Estimated by a model fitted to DFT

molybdenum mononitride (101̄1) with an iridium(111) overlayer was studied in ML-r2SCAN+rVV10 (remark: this method has passed no lab check, and failed one on pairs that react), where its ideal work of separation equals 4.12 J/m^2. Within ML-r2SCAN+rVV10, InGaO₃(101̄2) [P6₃/mmc] grown on manganese(II) fluoride (110) [P4₂/mnm] is found to have an ideal work of separation of 1.32 J/m^2. Ni₂In₃(0001) [P3̄m1] grown on gallium nitride (100) [F4̄3m] was studied in ML-r2SCAN+rVV10 (remark: this method failed a lab check: work of separation), where its ideal work of separation equals 2.89 J/m^2. Within ML-r2SCAN+rVV10, gold(100) [Fm3̄m] grown on tungsten diboride (101̄2) [P6₃/mmc] is found to have an ideal work of separation of 3.04 J/m^2. VNi₃(001) [I4/mmm] grown on lead telluride (100) [Fm3̄m] was studied in ML-r2SCAN+rVV10 (remark: this method failed a lab check: work of separation), where its ideal work of separation equals 2.1 J/m^2. Within ML-r2SCAN+rVV10, silver(110) [Fm3̄m] grown on AgLaOS(102) [P4/nmm] (remark: this method failed a lab check: work of separation) is found to have an ideal work of separation of 1.22 J/m^2. Within ML-r2SCAN+rVV10, rhodium(100) [Fm3̄m] grown on niobium arsenide (103) [I4₁md] is found to have an ideal work of separation of 3.77 J/m^2. Within ML-r2SCAN+rVV10, Fm-3m Co(110) on F-43m BAs(110) (remark: this method failed a lab check: work of separation) is found to have an ideal work of separation of 3.26 J/m^2.